Neural-network predictions for materials that may not exist (not calculations)

Calculations on Ba5Fe3O9Br (C222_1) with ML-r2SCAN yield a CBM effective mass of 23 m0.

With ML-r2SCAN, we obtain for BiLiS2 (R-3m) a CBM effective mass of 0.3 m0.

With ML-r2SCAN+rVV10, we obtain for Mg5TeSe4 (P3m1) a CBM effective mass of 0.25 m0.

With ML-r2SCAN, we obtain for Li14AsP3H2 (P-42m) a CBM effective mass of 0.5 m0.